A fitted model's guesses.

Formula, Theory, ΔG_seg (bulk → GB) [eV]
Hf in W at 450 K, ML-r²SCAN, -0.68
Pd-doped Co at 800 K, ML-r²SCAN, -0.31